Estimates for ideal, clean interfaces

ML-predicted r2SCAN+rVV10 run on cubic ScPd3(110)/cubic SrTiO3(110) interface (remark: this method failed a lab check: work of separation) finished: work of separation per unit area = 1.91 J/m²
ML-predicted r2SCAN+rVV10 run on cubic CsAu(110)/tetragonal AlInAs2(001) [zincblende (100)] interface finished: work of separation per unit area = 0.74 J/m²
ML-predicted r2SCAN+rVV10 run on P63/mcm Nb5N6(10-10) on Fm-3m LaBi(100) finished: work of separation per unit area = 2.14 J/m²
ML-predicted r2SCAN+rVV10 run on face-centered cubic Rh(110)/cubic Mg2Sn(110) interface (remark: this method failed a lab check: work of separation) finished: work of separation per unit area = 3.71 J/m²